A fitted model's guesses for real and hypothetical materials.

cubic Nb3Sn(110)/rhombohedral RbHoS2(10-11) contact; ML-r2SCAN+rVV10 with HSE06 band edges (remark: this method failed a lab check; 4f levels left out); Schottky barrier to the conduction band: 0.33 eV
Ge4 O10 Te1 W1 (No. 71); ML-r2SCAN; ΔEf: -1.62 eV atom⁻¹
Mo3Hf/a-ZrO2; ML-r2SCAN (remark: a learned potential made the glass; this method failed a lab check); gate electrode EWF: 3.90 eV
B1 F1 Mg2 O3 (No. 62), vacant boron site; ML-HSE06 (remark: further charges may be stable); donor level (1+/0) above Ev: 1.94 eV
Al2 Lu3 O12 Y3 (No. 62); ML-r2SCAN; shear modulus μ: 96 GPa
Ba2 Ga1 O3 Sn4 (No. 115); ML-r2SCAN; ΔEf: -1.41 eV atom⁻¹
Fe3Ca on amorphous Al2O3; ML-r2SCAN (remark: a learned potential made the glass; this method failed a lab check); gate electrode EWF: 3.34 eV
Li1 Ni2 Zn3 (No. 65); ML-r2SCAN+rVV10; B0: 123 GPa
2L-ThTe2; ML-r2SCAN+rVV10 (remark: this method failed a lab check); separation energy per unit area: 0.255 J m⁻²
Fe1 Mn2 Pd1 (No. 123); ML-PBEsol; shear modulus μ: 99 GPa
AlIr on amorphous HfO2; ML-r2SCAN (remark: a learned potential made the glass; this method failed a lab check); gate electrode EWF: 3.96 eV
Nb2 Pt1 Sr1 (No. 63); ML-r2SCAN+rVV10; B0: 80 GPa
interface between a-Ho0.9Mg0.1O1.45 and GaN; ML-r2SCAN with hybrid band edges (remark: a learned potential made the glass; this method failed a lab check; 4f levels left out); conduction band offset ΔEc (positive if lower in GaN): 1.27 eV
KSn8B4Se8 (P-3m1); ML-r2SCAN; ΔEf: -0.37 eV atom⁻¹
BTaO4 (Pbcn), (001) surface, from the bulk band edges; ML-r2SCAN; ionisation energy: 8.47 eV
Mo1 N4 Sc3(210) slab (No. 215); an ML model of the study of adsorption in HSE06 (starting from r2SCAN's structures); ΔE_ads(CO) at the HSE06 level: -2.06 eV
a-NbSiAsTe (atomic ratio Nb:Si:As:Te = 37:21:14:28); ML-r2SCAN+rVV10 (remark: a learned potential made the glass); E_form: -0.27 eV atom⁻¹
Cu(001) on Sr-ended SrSnO3(010); ML-r2SCAN+rVV10 (remark: this method failed a lab check); interface separation energy: 0.89 J m⁻²
Ba2LaGaSe4 (P2/m), (001) surface; ML-r2SCAN+rVV10; surface energy σ: 0.48 J m⁻²
Ni2 O5 W1 (No. 58), interstitial tungsten; ML-r2SCAN with HSE06 band edges (remark: further charges may be stable); acceptor level (0/1-) above Ev: 3.03 eV
AlGe3O8 (P21/c), Cr on Al's site, in the growth that favours it most; ML-r2SCAN with HSE06 band edges (remark: further charges may be stable); ΔHf (EF = E_VBM + Eg/2): -0.02 eV
MgTe0.6875S0.3125/Zn0.5625Hg0.4375Te heterojunction grown on CdSe0.4375Te0.5625(001); ML-HSE06 + spin-orbit coupling (remark: this method failed a lab check); conduction band offset ΔEc (positive if lower in MgS0.3125Te0.6875): -0.98 eV
Ba6 Co7 F26 (No. 8); ML-r2SCAN+U+rVV10; predicted bandgap energy: 3.60 eV
cubic SrZrO3(110) on top of trigonal SiO2(10-10); ML-r2SCAN+rVV10 with HSE06 band edges; valence band offset ΔEv (positive if lower in SiO2): 1.55 eV